Estimates for ideal, clean interfaces

| Compound | Functional | Remark | Work of separation [J/m^2] |
|---|---|---|---|
| MnP-structured NiGe (111) with a Ni (111) overlayer | surrogate r²SCAN+rVV10 | this method has passed no lab check, and failed one on pairs that react | 3.48 |
| P63/mmc Cr2AlC(0001) on Pm-3m TbHg(100) | surrogate r²SCAN+rVV10 | - | 3.62 |
| P63/mmc Hf(10-11) on P63/mmc Ti2AlN(0001) | surrogate r²SCAN+rVV10 | - | 4.17 |
| P63/mcm Y5Ge3(0001) on P63/mmc WSe2(0001) | surrogate r²SCAN+rVV10 | this method failed a lab check: work of separation | 1.09 |
| Sr (10-10)/Cu<sub>6</sub>Sn<sub>5</sub> (001) interface | surrogate r²SCAN+rVV10 | - | 1.78 |
| NdB<sub>6</sub> (111)/AlAs (110) interface | surrogate r²SCAN+rVV10 | this method failed a lab check: work of separation | 0.86 |
| Rh (111)/SnO<sub>2</sub> (101) interface | surrogate r²SCAN+rVV10 | this method failed a lab check: work of separation | 2.1 |
| P4/nmm PbClF(001) on Fd-3m MgAl2O4(100) | surrogate r²SCAN+rVV10 | - | 1.05 |
| R-3m CuInO2(11-20) on P63/mmc WS2(0001) | surrogate r²SCAN+rVV10 | - | 0.51 |
| Nb<sub>5</sub>Ge<sub>3</sub> (110)/CuRhO<sub>2</sub> (10-14) interface | surrogate r²SCAN+rVV10 | this method failed a lab check: work of separation | 4.34 |
| LaAsTe (001)/cubic SrZrO<sub>3</sub> (100) interface | surrogate r²SCAN+rVV10 | - | 1.43 |
| Mo<sub>2</sub>GaC (0001)/CuSe<sub>2</sub> (101) interface | surrogate r²SCAN+rVV10 | - | 3.74 |
| NiGe (001)/hexagonal GaN (11-20) interface | surrogate r²SCAN+rVV10 | this method failed a lab check: work of separation | 1.97 |
| LaRh<sub>2</sub> (111)/TiIr<sub>3</sub> (110) interface | surrogate r²SCAN+rVV10 | - | 3.72 |
| TiN (100)/KAuO<sub>2</sub> (010) interface | surrogate r²SCAN+rVV10 | this method failed a lab check: work of separation | 0.26 |
| TiGe<sub>2</sub> (111)/Pt<sub>2</sub>Si<sub>3</sub> (10-10) interface | surrogate r²SCAN+rVV10 | - | 1.8 |